Estimates for ideal, clean interfaces

Formula & Method & Remark & Result \\
\hline
platinum (001) on an anti-anatase-type dimolybdenum nitride (100) substrate & ML-r2SCAN+rVV10 & this method has passed no lab check, and failed one on pairs that react & separation work 4.28 J/m^2 \\
R-3m HgIn(01-12) on Fm-3m HoTe(100) & ML-r2SCAN+rVV10 & - & ideal work of separation (W_sep) 1.15 J/m^2 \\
Fm-3m dysprosium dihydride (111)/C2/m Ni3Sn4 (001) & ML-r2SCAN+rVV10 & - & ideal work of separation (W_sep) 1.72 J/m^2 \\
P213 PtAl (111)/Pnma SrGd2O4 (100) & ML-r2SCAN+rVV10 & this method failed a lab check: work of separation & ideal work of separation (W_sep) 1.22 J/m^2 \\
Cmcm Pd3Te2 (110)/P63/mmc tungsten diboride (0001) & ML-r2SCAN+rVV10 & - & ideal work of separation (W_sep) 3.85 J/m^2 \\
Fm-3m Co2FeAl (100)/Pbam Ru5Si3 (100) & ML-r2SCAN+rVV10 & - & ideal work of separation (W_sep) 4.31 J/m^2 \\
R-3m PdCoO2 (01-15)/C2/c Cu6Sn5 (001) & ML-r2SCAN+rVV10 & - & ideal work of separation (W_sep) 2.44 J/m^2 \\
Fm-3m platinum (110)/Fm-3m strontium sulfide (100) & ML-r2SCAN+rVV10 & this method failed a lab check: work of separation & ideal work of separation (W_sep) 1.66 J/m^2 \\